Machine-learning estimates, not calculations

indium phosphide, Ti-on-In substitution complexed with a Fe-on-In substitution | surrogate hybrid DFT (HSE06) | Eb (> 0 is attractive) for (Fe(In)-Ti(In))^{•} from Fe(In)^{×} + Ti(In)^{•}: 0.02 eV
silicon, Na at an interstitial site complexed with Fe at an interstitial site | estimated hybrid DFT (HSE06) | Eb (> 0 is attractive) for Fermi level in the middle of the gap: -0.01 eV
beta-Si3N4 [P63/m], Ti on Si's site next to Y on Si's site | estimated hybrid DFT (HSE06) | Eb (> 0 is attractive) for (Ti(Si)-Y(Si))′′′ from Ti(Si)′′ + Y(Si)′: -0.87 eV
zircon-type ZrSiO4, Zn-on-Zr substitution complexed with a Ge-on-Zr substitution | surrogate hybrid DFT (HSE06) | Eb (> 0 is attractive) for (Ge(Zr)-Zn(Zr))^{×} from Ge(Zr)^{×} + Zn(Zr)^{×}: 0.36 eV
theta-alumina, H at an interstitial site complexed with a Lu-on-Al substitution | surrogate hybrid DFT (HSE06) | Eb (> 0 is attractive) for Fermi level at the conduction band minimum: 0.43 eV
anatase titanium dioxide, Zr-on-Ti substitution complexed with a Zr-on-Ti substitution | estimated hybrid DFT (HSE06) | Eb (> 0 is attractive) for Fermi level at the host's own trapped hole's level: -0.06 eV
h-boron nitride [P63/mmc], Cd-on-B substitution complexed with antisite B on the N sublattice | surrogate hybrid DFT (HSE06) | Eb (> 0 is attractive) for (B(N)-Cd(B))^{×} from B(N)^{×} + Cd(B)^{×}: 2.74 eV
aluminum nitride, Sc-on-Al substitution complexed with a Mn-on-Al substitution | ML-estimated hybrid DFT (HSE06) | Eb (> 0 is attractive) for (Mn(Al)-Sc(Al))^{×} from Mn(Al)^{×} + Sc(Al)^{×}: 0.12 eV
gallium arsenide, Ti-on-Ga substitution complexed with a Se-on-As substitution | ML-hybrid DFT (HSE06) | Eb (> 0 is attractive) for (Se(As)-Ti(Ga))^{•} from Se(As)^{•} + Ti(Ga)^{×}: 0.16 eV
β-Ga2O3 [C2/m], Se on O's site next to Zn on Ga's site | ML-estimated hybrid DFT (HSE06) | Eb (> 0 is attractive) for (Se(O)-Zn(Ga))^{•••} from Se(O)^{••} + Zn(Ga)^{•}: 2.38 eV
4H-silicon carbide [P63mc], N-on-C substitution complexed with an Au-on-Si substitution | ML-predicted hybrid DFT (HSE06) | Eb (> 0 is attractive) for neutral pair from neutral constituents: 3.69 eV
bixbyite indium oxide [Ia-3], Si-on-In substitution complexed with a S-on-O substitution | surrogate hybrid DFT (HSE06) | Eb (> 0 is attractive) for neutral pair from neutral constituents: 0.58 eV